Ba2ZrO4(001) [I4/mmm]/SnO(001) [P4/nmm] junction by ML-r2SCAN+rVV10 (remark: this method failed a lab check) => work of separation 0.3 J/m²
LaInxY1−xO3 (x = 0.5)/BaxSr1−xZrO3 (x = 0.5) heterojunction, coherently strained to (001)-oriented NdScO3 by an ML model of a dielectric-dependent hybrid+SOC (remark: this method failed a lab check) => electron barrier from the first layer into the second -1.3 eV